{"compound": "P21/c LaTaO4(100) on Im-3 IrP3(110)", "method": "ML-r²SCAN+rVV10 with HSE06 band edges", "valence-band edge of the film above that of the substrate [eV]": -4.22}
{"compound": "F-43m ZnS(110) on Pnma Ba3GeO(010)", "method": "ML-r²SCAN+rVV10 with HSE06 band edges", "valence-band edge of the film above that of the substrate [eV]": -2.59}